Surrogate-model predictions.

CaRhZn2 in Cmcm, neutral Zn vacancy | ML-r²SCAN | change in total supercell magnetisation on introducing a vacancy: 0.00 μ_B
La<sub>5</sub>Th<sub>3</sub>N<sub>8</sub> in R-3m, rhombohedral, neutral missing N atom (v<sub>N</sub>) | ML-r²SCAN | change in total supercell magnetisation on introducing a vacancy: 0.00 μ_B
Zr<sub>5</sub>AgZn<sub>2</sub> in P4<sub>2</sub>/mcm, tetragonal, neutral missing Ag atom (v<sub>Ag</sub>) | ML-r²SCAN | change in total supercell magnetisation on introducing a vacancy: 0.00 μ_B
K2Ag2SnSe4 in Ibam, neutral Ag vacancy | ML-r2SCAN+rVV10 | change in total supercell magnetisation on introducing a vacancy: 0.05 μ_B
Ba<sub>3</sub>CoV<sub>2</sub>O<sub>9</sub> in P-3m1, trigonal, neutral missing O atom (Va<sub>O</sub>) | ML-r²SCAN | change in total supercell magnetisation on introducing a vacancy: 1.38 μ_B
Ca3Mn2O7 in I4/mmm, neutral O vacancy | ML-r²SCAN | change in total supercell magnetisation on introducing a vacancy: 0.00 μ_B
HSr<sub>3</sub>V<sub>2</sub>O<sub>9</sub> in Cmcm, orthorhombic, neutral missing O atom (Va<sub>O</sub>) | ML-r²SCAN | change in total supercell magnetisation on introducing a vacancy: -0.04 μ_B
Ti2W2BeC3 in R-3m, neutral Be vacancy | ML-r²SCAN | change in total supercell magnetisation on introducing a vacancy: 0.00 μ_B
KMg<sub>2</sub>In<sub>4</sub>Si<sub>8</sub>O<sub>24</sub> in P2, monoclinic, neutral missing O atom (v<sub>O</sub>) | ML-r²SCAN | change in total supercell magnetisation on introducing a vacancy: 0.00 μ_B
AuMg3N in Cmcm, point defect V_N[0] | ML-r²SCAN | change in total supercell magnetisation on introducing a vacancy: 0.00 μ_B
PbNd2ZrO7 in P4122, neutral O vacancy | ML-r²SCAN (remark: 4f moments left out) | change in total supercell magnetisation on introducing a vacancy: 0.00 μ_B
Ta5InZn2 in P-4m2, neutral Zn vacancy | ML-r²SCAN | change in total supercell magnetisation on introducing a vacancy: 0.00 μ_B